LiIn2TaN4 (Pmn21, orthorhombic)
functional: ML-DFT-r2SCAN
remark: without LO-TO splitting
top optical phonon: 826 cm-1

Sr4Cr2O7 (P21/c, monoclinic)
functional: ML-DFT-r2SCAN
remark: without LO-TO splitting
top optical phonon: 720 cm-1

Sr2Mn2OTe2F2 (I4/mmm)
functional: ML-DFT-r2SCAN
remark: without LO-TO splitting
top optical phonon: 368 cm-1

Sr2CaAlBS6 (C2/m)
functional: ML-DFT-r2SCAN
remark: without LO-TO splitting
top optical phonon: 770 cm-1

Mg2Al17 (R-3m, rhombohedral)
functional: ML-DFT-r2SCAN
remark: without LO-TO splitting
top optical phonon: 383 cm-1

ZnGa2O4 (I-4)
functional: ML-HSEsol
remark: without LO-TO splitting
top optical phonon: 724 cm-1

SrLaPSe (R3m)
functional: ML-r²SCAN+rVV10
remark: without LO-TO splitting
top optical phonon: 237 cm-1

C11H7NO2 (P-1)
functional: ML-DFT-r2SCAN
remark: without LO-TO splitting
top optical phonon: 3170 cm-1

CaIn2P2 (P63/mmc, hexagonal)
functional: ML-DFT-HSE06
remark: without LO-TO splitting
top optical phonon: 305 cm-1

Mn2Sm2MoO7 (R-3, rhombohedral)
functional: ML-DFT-r2SCAN
remark: without LO-TO splitting
top optical phonon: 680 cm-1

CaBa3O4 (Ama2)
functional: ML-PBEsol+U
remark: without LO-TO splitting
top optical phonon: 400 cm-1

Hf3WN6 (Cmc21, orthorhombic)
functional: ML-DFT-r2SCAN
remark: without LO-TO splitting
top optical phonon: 901 cm-1